Machine-learning estimates, not calculations

Crystal, Method, Remark, Work per unit area to separate the interface into two free surfaces [J/m2]
Th (100) on top of KNbO3 (100), ML-predicted r²SCAN+rVV10, this method failed a lab check: work of separation, 0.7